Estimates for ideal, clean interfaces

| Crystal | Functional | Ideal work of separation [J m-2] |
|---|---|---|
| Fm-3m LaBi(100) on Pm-3m NdZn(110) | ML-estimated r²SCAN+rVV10 | 1.36 |
| L12 Ni₃Si (110) with a hexagonal TaB₂ (101̄1) overlayer | ML-estimated r²SCAN+rVV10 | 4.21 |
| monoclinic CoGe (001) with a hexagonal Be (0001) overlayer | ML-estimated r²SCAN+rVV10 | 3.18 |
| monoclinic Ni₃Sn₄ (001) with a rhombohedral Ni₃Se₂ (011̄2) overlayer | ML-estimated r²SCAN+rVV10 | 1.32 |